Estimates for ideal, clean interfaces

{"formula": "titanium ditelluride (0001)/osmium(0001) interface", "xc": "ML-r2SCAN+rVV10", "work of separation [J/m^2]": 1.54}
{"formula": "LiGa(111)/tantalum diboride (10-11) interface", "xc": "ML-r2SCAN+rVV10", "work of separation [J/m^2]": 1.52}